Estimates, from a fitted model

Columns: ML-estimated Debye temperature [K]; ML-estimated enthalpy of formation [eV/atom]; ML-estimated bulk modulus K [GPa]
MgPd1.25Sb0.8Ti0.2 [F-43m, cubic], 259 -0.69 90
Ba2Mn2CuAs2O2, 259 -1.52 63
MnLi2SnS2Se2, 244 -0.98 39
TeO2.39F0.61, 312 -1.28 49
AsPd, 240 -0.40 120
Na3Mg2ZnSbAs2, 283 -0.62 35
Ru6.98Os0.02Ta3, 352 -0.24 290
BaSiS3, 238 -1.65 30